Surrogate-model predictions (not first-principles results).

According to an ML model of a dielectric-dependent hybrid with spin–orbit coupling, β-Al1.25In0.25Ga0.5O3/β-Al0.75Ga1.25O3 on β-Ga2O3(001) (remark: this method failed a lab check) has a hole barrier from the first layer into the second of -0.16 eV.
According to an ML model of a dielectric-dependent hybrid with spin–orbit coupling, the interface of β-Ga$_{1.5}$Al$_{0.5}$O$_{3}$ with β-Al$_{1.25}$In$_{0.25}$Ga$_{0.5}$O$_{3}$, (010) orientation, at the in-plane lattice constant of β-Ga$_{2}$O$_{3}$ (remark: this method failed a lab check) has a hole barrier from the first layer into the second of 0.21 eV.
According to an ML model of a dielectric-dependent hybrid with spin–orbit coupling, the interface of β-In$_{1.75}$Al$_{0.25}$O$_{3}$ with β-AlGa$_{0.75}$In$_{0.25}$O$_{3}$, (010) orientation, at the in-plane lattice constant of β-Al$_{0.25}$Ga$_{1.75}$O$_{3}$ (remark: this method failed a lab check) has a hole barrier from the first layer into the second of 0.36 eV.
According to an ML model of a dielectric-dependent hybrid with spin–orbit coupling, the interface of SrSn$_{0.75}$Zr$_{0.25}$O$_{3}$ with SrHfO$_{3}$, (001) orientation, at the in-plane lattice constant of LaSc$_{0.25}$In$_{0.75}$O$_{3}$ (remark: this method failed a lab check) has a hole barrier from the first layer into the second of -0.08 eV.